| Crystal | Symmetry | System | Method | Vacuum work function [eV] |
|---|---|---|---|---|
| HfZr3Ir2 | Pmc21 | (010) surface | ML-r²SCAN | 3.58 |